Surrogate-model predictions

- hexagonal Ti2GaC(0001)/cubic TbHg(100): ML-predicted r2SCAN+rVV10 work of separation 3.3 J/m²
- Cmcm YSi(010) on P6/mmm MgB2(10-10): ML-predicted r2SCAN+rVV10 work of separation 2.8 J/m²
- hexagonal YCu5(10-10)/fcc Cu(110): ML-predicted r2SCAN+rVV10 work of separation 3 J/m²
- OsB2(210)/Sc(0001) interface: ML-predicted r2SCAN+rVV10 (remark: this method has passed no lab check, and failed one on pairs that react) work of separation 4.3 J/m²